Estimates for ideal, clean interfaces

ML-r²SCAN+rVV10 gives Co2AlSi2(0001) on YCuS2(100) (remark: this method failed a lab check: work of separation) an interfacial work of separation of 0.8 J/m2. ML-r²SCAN+rVV10 gives PtSe2(0001) on CaCN2(01-12) (remark: this method failed a lab check: work of separation) an interfacial work of separation of 0.33 J/m2. ML-r²SCAN+rVV10 gives Sc(0001) on top of AlN(10−10) (remark: this method failed its lab check) an interfacial work of separation of 2.8 J/m2. ML-r²SCAN+rVV10 gives P6/mmm YCu5(11-21) on P-6m2 WN(10-10) an interfacial work of separation of 2.43 J/m2.